These calculated values have been blurred a little, so none is exact

4H-SiC in P63mc, fluorine replacing a carbon atom paired with interstitial oxygen by approximate HSE06 → pair binding energy at total charge +1 5.16 eV